Values estimated by a neural network for known or invented materials (not first-principles results):

## Ba3MoO5Br2 (space group P-43m)
ML-DFT-r2SCAN results
valence-band separation Ev1 − Ev2: 0.001 eV

## As3H26C27N4Cl5 (space group P21/c)
ML-r2SCAN+rVV10 results
valence-band separation Ev1 − Ev2: 0.003 eV

## Tl2PtI6 (space group Fm-3m)
ML-r2SCAN+rVV10 results
valence-band separation Ev1 − Ev2: 0.000 eV

## FrCsKYbCl6 (space group P-1)
ML-r2SCAN+rVV10 results
valence-band separation Ev1 − Ev2: 0.000 eV